Calculated results with some random noise added

4H-SiC, Be replacing a Si atom paired with substitutional Ga on the Si sublattice; approximate HSE06; (-1/-2) level measured from the valence band maximum 0.79 eV
hafnon (HfSiO4), extra H atom between lattice sites immediately neighbouring N at a site normally held by O; approximate HSE06; E_B (neutral) 5.61 eV
α-Al2O3, C on O's site next to interstitial Cu; approximate HSE06 (remark: a level of C_O–Cu_i may be missing); 0/-1 ionization level above the VBM 4.7 eV
diamond cubic Si in Fd-3m, nearest-neighbor pair of a Ni atom at an interstitial site and In replacing a Si atom; approximate HSE06; fixed-charge binding energy for In_Si(0) + Ni_i(0) + h⁺ → In_Si–Ni_i(+1) 0.36 eV
monoclinic HfO2, substitutional Ti on the Hf site immediately neighbouring the Li interstitial; approximate HSE06; ε(+1/0) above the valence band maximum 3.13 eV
w-AlN, beryllium replacing an aluminum atom paired with a carbon atom occupying a nitrogen site; approximate HSE06; (0/-1) level measured from the valence band maximum 1.77 eV
Hf0.5Zr0.5O2 in hafnia's polar orthorhombic form, with Hf and Zr in alternate (001) planes, La on Zr's site next to Sr on Hf's site; approximate HSE06; -1/-3 thermodynamic level (from VBM) 1.81 eV
Ga2O3, N_O-V_O pair [-1], β-phase; approximate r2SCAN; kinetic barrier to long-range diffusion (along [0 1 0]) 4.15 eV
α-quartz SiO2 in P3221, Mg-on-Si substitution adjacent to one Ge atom in place of a host Si atom; approximate HSE06 (remark: the host may rearrange around Ge_Si–Mg_Si(+2); the host may rearrange around Ge_Si–Mg_Si(+1)); thermodynamic charge transition level (+2/+1) from the valence band -0.22 eV
hexagonal GaN, C on Ga's site next to Mg on Ga's site; approximate HSE06; binding energy evaluated at the valence band's top 1.61 eV
2H-WS2, O_S substitution beside Cl in place of one S atom; approximate HSE06; binding energy (positive if they attract) (Fermi level at mid-gap) -0.28 eV
YF3 in Pnma, Pd migration by the interstitial mechanism, orthorhombic, charge +2, unpaired electrons: 2; approximate HSE06 (remark: If the spin changes on the way, to 0 unpaired electrons, the barrier in HSE06 could be as low as 1.63 eV); kinetic barrier to long-range diffusion (along [0 1 0]) 2.01 eV
h-BN in P63/mmc, one O atom in place of a host N atom and one Si atom in place of a host B atom side by side; approximate HSE06; binding energy (attraction positive) for O_N(+1) + Si_B(-1) → O_N–Si_B(0) 2.44 eV
bixbyite Sc2O3, N atom occupying an O site paired with Si in place of one Sc atom; approximate HSE06; binding energy when E_F lies at mid-gap 0.53 eV
GaP in F-43m, S migration by the vacancy mechanism, zinc-blende, on P's site, paired with a vacancy of P, charge -2; approximate HSE06; migration enthalpy (in all three dimensions) 2.83 eV
monoclinic ZrO2, nearest-neighbor pair of a Hf_Zr substitution and C substituting for O; approximate HSE06 (remark: C_O–Hf_Zr(+6) may not be converged; C_O(+6) may not be converged); Fermi-level-dependent binding energy at the host's own trapped hole's level 0.54 eV
anatase TiO2, single Ti vacancy adjacent to the H_i defect; approximate HSE06; complex binding energy for total charge -3 1.02 eV
GaAs in F-43m, B migration by the interstitial mechanism, zinc-blende, charge +1; approximate r2SCAN; migration enthalpy (in all three dimensions) 0.76 eV
zinc-blende BAs, As in place of one B atom next to As substituting for B; approximate HSE06; binding energy (positive if they attract) (Fermi level at the conduction band's bottom) 0.67 eV
bixbyite In2O3, Sn_In-V_O pair; approximate HSE06; location of ε(+3/+1) above the valence band edge 2.05 eV
tetragonal SrTiO3 in I4/mcm, Sc_Ti-V_Sr pair; approximate HSE06 (remark: sensitive to the host's soft mode; the perfect host can distort, which the reference lacks; the host may rearrange around Sc_Ti–v_Sr(0); the host may rearrange around v_Sr(0)); complex binding energy with E_F at the host's own trapped hole's level 0.98 eV
diamond-cubic Ge in Fd-3m, indium at a germanium site paired with an indium atom occupying a germanium site; approximate HSE06; binding energy in the neutral charge state -0.2 eV
ZnS in F-43m, interstitial Br diffusion, zinc-blende, charge +1; approximate HSE06; hopping barrier for long-range diffusion (in all three dimensions) 1.03 eV
diamond (C), first-neighbour pair formed by one C atom in an interstitial position and one P atom in place of a host C atom; approximate HSE06 (remark: P_C–C_i(0) is lower with its parts further apart); binding energy (positive if they attract) (between neutral defects) 3.86 eV